ML-r²SCAN+rVV10 gives a Mo(110) coating on TiSi2(111) (C49 structure) (remark: this method failed a lab check) an adhesion work (no more than twice the surface energy of the metal) of 4.22 J m-2.

ML-r²SCAN+rVV10 gives Ni(111) on TiSi(210) (FeB structure) (remark: this method failed a lab check) an adhesion work (no more than twice the surface energy of the metal) of 3.94 J m-2.

ML-r²SCAN+rVV10 predicts that a Ni(111) coating on Ga-terminated Ti2GaC(0001) (211 MAX structure) (remark: this method failed a lab check) has an adhesion work (no more than twice the surface energy of the metal) of 3.96 J m-2.

ML-r²SCAN+rVV10 predicts that an Au(001) coating on KMgF3(110) (cubic perovskite structure) (remark: this method failed a lab check) has an adhesion work (no more than twice the surface energy of the metal) of 0.447 J m-2.

ML-r²SCAN+rVV10 predicts that an Ir(001) coating on CoSi(110) (FeSi structure) (remark: this method failed a lab check) has an adhesion work (no more than twice the surface energy of the metal) of 4.66 J m-2.

ML-r²SCAN+rVV10 predicts that a Tl(0001) coating on HfC(110) (rock salt structure) (remark: this method failed a lab check) has an adhesion work (no more than twice the surface energy of the metal) of 0.92 J m-2.

ML-r²SCAN+rVV10 gives a La(001) coating on Hf-terminated HfB2(0001) (aluminium diboride structure) (remark: this method failed a lab check) an adhesion work (no more than twice the surface energy of the metal) of 1.72 J m-2.

ML-r²SCAN+rVV10 predicts that a Sb(0001) coating on CoSi2(110) (fluorite structure) (remark: this method failed a lab check) has an adhesion work (no more than twice the surface energy of the metal) of 0.60 J m-2.

ML-r²SCAN+rVV10 predicts that TiN(001) on TiC(110) (rock salt structure) (remark: this method failed a lab check) has an adhesion work (no more than twice the surface energy of the metal) of 2.99 J m-2.

ML-r²SCAN+rVV10 gives a K(110) coating on B-terminated MgB2(0001) (aluminium diboride structure) (remark: this method failed a lab check) an adhesion work (no more than twice the surface energy of the metal) of 0.254 J m-2.

ML-r²SCAN+rVV10 predicts that a Pt3Sn(111) coating on Ti2N(111) (anti-rutile structure) (remark: this method failed a lab check) has an adhesion work (no more than twice the surface energy of the metal) of 3.30 J m-2.

ML-r²SCAN+rVV10 gives an Ir(111) coating on MoB(112) (α-MoB structure) (remark: this method failed a lab check) an adhesion work (no more than twice the surface energy of the metal) of 4.77 J m-2.

ML-r²SCAN+rVV10 gives Co(0001) on MoO2(100) (tugarinovite structure) (remark: this method failed a lab check) an adhesion work (no more than twice the surface energy of the metal) of 1.96 J m-2.

ML-r²SCAN+rVV10 predicts that an In(101) coating on CaTiO3(001) (orthorhombic perovskite structure) (remark: this method failed a lab check) has an adhesion work (no more than twice the surface energy of the metal) of 0.62 J m-2.

ML-r²SCAN+rVV10 gives a Cu3Au(111) coating on Sn-terminated SrSnO3(010) (orthorhombic perovskite structure) (remark: this method failed a lab check) an adhesion work (no more than twice the surface energy of the metal) of 1.51 J m-2.

ML-r²SCAN+rVV10 predicts that a CuZn(110) coating on RuB2(210) (ruthenium diboride structure) (remark: this method failed a lab check) has an adhesion work (no more than twice the surface energy of the metal) of 3.00 J m-2.